Machine-learning estimates, not calculations

Within estimated HSE06, interstitial lithium adjacent to a calcium-on-aluminum substitution (Li_i–Ca_Al) in rhombohedral LaAlO3 in R-3c is found to have a binding energy (positive if they attract) (Ca_Al(+1) + Li_i(+1) → Ca_Al–Li_i(+2)) of 0.16 eV.
Within ML-HSE06, a tellurium substitutional adjacent to an oxygen substitutional (Te_Si–O_Si) in diamond cubic Si is found to have a binding energy (positive if they attract) (Fermi level at the conduction band's bottom) of 2.51 eV.
Within surrogate HSE06, Si migration by the interstitial mechanism in C in Fd-3m (diamond-cubic, charge +2) is found to have a migration barrier of 2.6 eV.
A scandium-on-calcium substitution adjacent to a carbon-on-calcium substitution (Sc_Ca–C_Ca) in fluorite CaF2 was studied in ML-predicted HSE06 (remark: shallow levels aren't counted), where its transition level above valence band (+1/-1) equals 6.35 eV.
C_i diffusion in tetragonal ZrO2 in P42/nmc (q=+4) was studied in ML-predicted r²SCAN, where its migration barrier equals 1.4 eV.
Mo on Sc's site next to Na on Sc's site in cubic Sc2O3 was studied in ML-predicted HSE06 (remark: shallow levels aren't counted), where its transition level above valence band (0/-1) equals 3.15 eV.
Within ML-estimated HSE06, Ni on Ga's site next to interstitial C in zinc-blende GaSb in F-43m is found to have a binding energy (positive if they attract) (Ni_Ga(-1) + C_i(0) → Ni_Ga–C_i(-1)) of 0.41 eV.
Within ML-predicted HSE06, a sulfur-on-oxygen substitution adjacent to a nitrogen-on-oxygen substitution (S_O–N_O) in wurtzite BeO in P63mc (remark: shallow levels aren't counted) is found to have a transition level above valence band (+2/+1) of 1.28 eV.
A sulfur-on-nitrogen substitution adjacent to a molybdenum-on-gallium substitution (S_N–Mo_Ga) in wurtzite GaN was studied in estimated HSE06 (remark: shallow levels aren't counted), where its transition level above valence band (+1/0) equals 3.05 eV.
Within estimated HSE06, interstitial nickel adjacent to interstitial hydrogen (Ni_i–H_i) in 4H-SiC in P63mc (remark: shallow levels aren't counted) is found to have a transition level above valence band (+1/-1) of 1.92 eV.
Within ML-HSE06, B on Sn's site next to interstitial H in rutile SnO2 in P42/mnm is found to have a binding energy (positive if they attract) (B_Sn(+1) + H_i(+1) → B_Sn–H_i(+2)) of 0.61 eV.
Within estimated HSE06, diffusion of oxygen-site arsenic via oxygen vacancies in polar orthorhombic HfO2 in Pca21 (q=+1) is found to have a migration barrier of 2.14 eV.
Cl on O's site next to interstitial Cr in alpha-Al2O3 in R-3c was studied in ML-HSE06 (remark: shallow levels aren't counted), where its transition level above valence band (+4/+3) equals 1.3 eV.
W on S's site next to interstitial Na in 2H-WS2 in P63/mmc was studied in ML-estimated HSE06, where its binding energy (positive if they attract) (Fermi level at mid-gap) equals -0.01 eV.
A magnesium-on-zinc substitution adjacent to a carbon-on-oxygen substitution (Mg_Zn–C_O) in zincite (ZnO) was studied in ML-estimated HSE06, where its binding energy (positive if they attract) (C_O(+4) + Mg_Zn(0) → C_O–Mg_Zn(+4)) equals 0.02 eV.
Interstitial hydrogen adjacent to an yttrium-on-silicon substitution (H_i–Y_Si) in beta-Si3N4 in P63/m was studied in estimated HSE06 (remark: shallow levels aren't counted), where its transition level above valence band (0/-2) equals 4.15 eV.
Within estimated HSE06, interstitial manganese adjacent to interstitial chromium (Mn_i–Cr_i) in zinc blende ZnSe is found to have a binding energy (positive if they attract) (Cr_i(+1) + Mn_i(+2) → Cr_i–Mn_i(+3)) of -0.25 eV.
A molybdenum-on-gallium substitution adjacent to a magnesium-on-gallium substitution (Mo_Ga–Mg_Ga) in zinc blende GaAs was studied in estimated HSE06, where its binding energy (positive if they attract) (Mg_Ga(-1) + Mo_Ga(+2) → Mg_Ga–Mo_Ga(+1)) equals 0.54 eV.
Ag on Zn's site next to Hf on In's site in InGaZnO4 in P2/m (an ordered alloy) was studied in ML-predicted HSE06 (remark: shallow levels aren't counted), where its transition level above valence band (+2/+1) equals 0.04 eV.
Within ML-HSE06, a tungsten-on-indium substitution adjacent to a tin-on-indium substitution (W_In–Sn_In) in cubic InP in F-43m is found to have a binding energy (positive if they attract) (Sn_In(+1) + W_In(+3) → Sn_In–W_In(+4)) of -0.93 eV.
Within surrogate HSE06, Be on In's site next to Y on In's site in bixbyite In2O3 in Ia-3 is found to have a binding energy (positive if they attract) (Be_In(0) + Y_In(0) → Be_In–Y_In(0)) of 0.28 eV.
Ca on Mg's site next to Re on Mg's site in MgO in Fm-3m was studied in surrogate HSE06 (remark: shallow levels aren't counted), where its transition level above valence band (+1/0) equals 4.84 eV.
Interstitial nickel adjacent to a sulfur-on-oxygen substitution (Ni_i–S_O) in monoclinic Ga2O3 was studied in ML-estimated HSE06, where its binding energy (positive if they attract) (Fermi level at the conduction band's bottom) equals 0.22 eV.
Within estimated HSE06, interstitial nitrogen adjacent to a carbon-on-nitrogen substitution (N_i–C_N) in wurtzite AlN (remark: shallow levels aren't counted) is found to have a transition level above valence band (-1/-2) of 3.74 eV.
Within ML-predicted HSE06, C on N's site next to Ta on B's site in h-BN in P63/mmc is found to have a binding energy (positive if they attract) (C_N(0) + Ta_B(+1) → C_N–Ta_B(+1)) of 3.03 eV.
Nb on Ce's site next to interstitial H in ceria (CeO2) in Fm-3m was studied in surrogate HSE06 (remark: shallow levels aren't counted), where its transition level above valence band (+2/+1) equals 3.02 eV.
Diffusion of nickel-site hafnium via nickel vacancies in orthorhombic NiSi in Pnma was studied in surrogate r²SCAN, where its migration barrier equals 2.29 eV.
Within ML-r²SCAN, diffusion of rhodium-site germanium via rhodium vacancies in fcc Rh in Fm-3m is found to have a migration barrier of 1.64 eV.
Within ML-estimated HSE06, Br_i diffusion in zinc blende ZnTe in F-43m (q=+1) is found to have a migration barrier of 0.65 eV.
Within ML-HSE06, Sn on Ge's site next to a vacancy of Ge in zinc-blende SiGe in F-43m (an ordered alloy) is found to have a binding energy (positive if they attract) (Fermi level at the valence band's top) of 0.46 eV.
Sr_i diffusion in zircon-type HfSiO4 in I41/amd (q=+2) was studied in ML-r²SCAN, where its migration barrier equals 0.49 eV.
Within estimated HSE06, interstitial sodium adjacent to a magnesium-on-silicon substitution (Na_i–Mg_Si) in alpha-quartz SiO2 in P3221 is found to have a binding energy (positive if they attract) (Mg_Si(0) + Na_i(+1) → Mg_Si–Na_i(+1)) of 0.99 eV.